Machine-learning estimates, not calculations

Crystal & Functional & Remark & Work of separation [J/m²] \\
\hline
Ag(100) [Fm-3m] grown on La(100) [Fm-3m] & ML-predicted r2SCAN+rVV10 & - & 2.05 \\
Ta6S(001) [C2/c] grown on La(111) [Fm-3m] & ML-predicted r2SCAN+rVV10 & - & 3.2 \\
La(0001) [P63/mmc] grown on W(100) [Im-3m] & ML-predicted r2SCAN+rVV10 & - & 3.48 \\
Bi(0001) deposited on B2O3(01−11) & ML-predicted r2SCAN+rVV10 & this method failed a lab check: a work of adhesion's change between two substrates & 0.2 \\